Estimated by a model fitted to DFT

According to surrogate r²SCAN+rVV10, BaSiF6 (11-20) deposited on YVO4 (100) has a work of separation of 0.39 J/m2.